Machine-learning estimates, not calculations

According to estimated r²SCAN+rVV10, Im-3m Fe(110) on R-3m KErTe2(10-14) (remark: this method failed a lab check: work of separation) has a work of separation of 1.46 J/m2.